Rough figures, taken from calculations and perturbed at random

According to approximate HSE06, the nearest-neighbour configuration of one Cu atom in an interstitial position and Sr substituting for Hf in monoclinic HfO2 (remark: the host may rearrange around Sr_Hf–Cu_i(-3)) has a transition level above valence band (-1/-3) of 4.98 eV.
According to approximate HSE06, substitutional Sc on the Si sublattice beside substitutional F on the C sublattice in 4H-SiC (space group P63mc) has a +2/+1 thermodynamic level (from VBM) of 1.54 eV.